Approximate values from a learned model (not simulated directly).

* amorphous 65.9HfO2–19.8Al2O3–7.2TiO2–7.2ZrO2 (mol%): ML-r2SCAN+rVV10 (remark: a learned potential made the glass) Young's modulus (Y) 150 GPa
* a-Sb35Ge12Se53: ML-r2SCAN+rVV10 (remark: a learned potential made the glass) Young's modulus (Y) 20.7 GPa
* a-SnO1.479N0.347: ML-r2SCAN+rVV10 (remark: a learned potential made the glass) Young's modulus (Y) 118 GPa
* Fe55B33Hf12 metallic glass: ML-r²SCAN (remark: a learned potential made the glass; the modulus is about 15% above a fully relaxed glass's) Young's modulus (Y) 190 GPa
* amorphous 50.5Y2O3–29.7Al2O3–19.8ZrO2 (mol%): ML-r2SCAN+rVV10 (remark: a learned potential made the glass) Young's modulus (Y) 122 GPa
* a-Sb21Zn9Ag10Se60: ML-r2SCAN+rVV10 (remark: a learned potential made the glass) Young's modulus (Y) 24.7 GPa
* amorphous Te21Si77S2: ML-r2SCAN+rVV10 (remark: a learned potential made the glass) Young's modulus (Y) 62 GPa
* amorphous P86B14: ML-r²SCAN (remark: a learned potential made the glass; the modulus is about 15% above a fully relaxed glass's) Young's modulus (Y) 56 GPa
* amorphous 55Ta2O5–45B2O3 (mol%): ML-r2SCAN+rVV10 (remark: a learned potential made the glass) Young's modulus (Y) 71 GPa
* amorphous 92.5HfO2–4.8Y2O3–2.7La2O3 (mol%): ML-r2SCAN+rVV10 (remark: a learned potential made the glass) Young's modulus (Y) 142 GPa
* amorphous 32.3Ta2O5–29Bi2O3–24.2TeO2–14.5TiO2 (mol%): ML-r2SCAN+rVV10 (remark: a learned potential made the glass) Young's modulus (Y) 65 GPa
* amorphous Te89Ga11 oxide: ML-r2SCAN+rVV10 (remark: a learned potential made the glass) Young's modulus (Y) 46.4 GPa